Estimated by a model fitted to DFT

compound  method  remark  W_sep [J/m2]
Zr5Te4(100)/Ni2Si(100) interface  ML-estimated r2SCAN+rVV10  -  1.7
MnBi(10-10)/MoB(001) interface  ML-estimated r2SCAN+rVV10  -  2
Mg(0001)/Pt(110) interface  ML-estimated r2SCAN+rVV10  -  4.28
P4/mmm MnPd(110) on Pnma FeB(110)  ML-estimated r2SCAN+rVV10  -  3.3
Mo3Ge(110)/YPd3(110) interface  ML-estimated r2SCAN+rVV10  -  4.28
Fe(110)/TaNi2(001) interface  ML-estimated r2SCAN+rVV10  -  4.39
Fm-3m Ag(111) on P63/mcm Hf5Si3(0001)  ML-estimated r2SCAN+rVV10  -  2.78
Fm-3m Mg2Sn(110) on P42/mnm SnO2(110)  ML-estimated r2SCAN+rVV10  -  2.03
Fm-3m ScS(100) on Pmmn Ag3Sn(001)  ML-estimated r2SCAN+rVV10  -  1.04
BaNbO3(110)/AlInP2(112) [zincblende (110)] interface  ML-estimated r2SCAN+rVV10  this method failed a lab check: work of separation  1.52
Pnma PdGe(011) on P63mc CdBr2(0001) [4H polytype]  ML-estimated r2SCAN+rVV10  this method failed a lab check: work of separation  0.3
Mo2GaC(0001)/CuGaSe2(110) interface  ML-estimated r2SCAN+rVV10  this method failed a lab check: work of separation  2.74
Sr2Nb5O9(001)/AuSn(10-11) interface  ML-estimated r2SCAN+rVV10  -  1.22
Pnma BaCl2(100) on P41212 TeO2(101)  ML-estimated r2SCAN+rVV10  -  0.48
PtS(100)/KHoS2(0001) interface  ML-estimated r2SCAN+rVV10  -  0.88
YB2(11-20)/Ir(100) interface  ML-estimated r2SCAN+rVV10  -  4.66
I4/mcm CoSn2(110) on Pm-3m TbMg(111)  ML-estimated r2SCAN+rVV10  -  3.04
LaS(100)/Ni3Se2(01-12) interface  ML-estimated r2SCAN+rVV10  -  1.27
SrTe(100)/Sr2Sn(100) interface  ML-estimated r2SCAN+rVV10  -  0.49
SnSe(010) (Cmcm)/SiC(110) (F-43m) interface  ML-estimated r2SCAN+rVV10  -  1.45
P63/mmc MnAs(10-11) on P63/mmc Nb4AlC3(0001)  ML-estimated r2SCAN+rVV10  -  3.4
MoGe2(001)/hexagonal CdSe(10-10) interface  ML-estimated r2SCAN+rVV10  this method failed a lab check: work of separation  1.13
PbF2(110)/cubic C(111) interface  ML-estimated r2SCAN+rVV10  -  0.52
ThP(100)/BaSb2O6(11-20) interface  ML-estimated r2SCAN+rVV10  this method failed a lab check: work of separation  2.78